Rough figures, taken from calculations and perturbed at random.

The predicted migration energy barrier along the [0 1 0] direction for platinum hopping between interstitial positions in orthorhombic YF₃ (Pnma, q = 0), using approximate HSE06, is about 0.81 eV.
For a system consisting of a molybdenum(110)/pseudobrookite-structured tantalum(V) nitride (110) stack, the approximate r2SCAN+rVV10 with HSE06 band edges barrier height ΦBn is about 0.2 eV.
The value we adopt for the approximate r2SCAN+rVV10 W_sep of a cobalt aluminide (110)/CuAl2-structured ditantalum boride (101) stack is 4.0 J/m2.
When the interface of germanium with Si₀.₉₆₈₇₅Ge₀.₀₃₁₂₅ on a (001) Si substrate is treated with approximate HSE06 + SOC, the valence-band offset (Ge minus Si₀.₉₆₈₇₅Ge₀.₀₃₁₂₅) is about 0.95 eV.
Note on Fe(Al) in α-Al₂O₃ (R3̄c): acceptor ionization energy (1-/0) with approximate HSE06 is 4.1 eV.
In the case of Cr migration by the vacancy mechanism in Pt (Fm-3m, fcc, on Pt's site, paired with a vacancy of Pt) (remark: In r2SCAN the guest polarises the host, so that the supercell has 14 Bohr magnetons at the lowest form, and 8 at the saddle), the solute–vacancy binding energy Eb (Eb > 0 for attraction) from approximate r²SCAN is 0.03 eV.
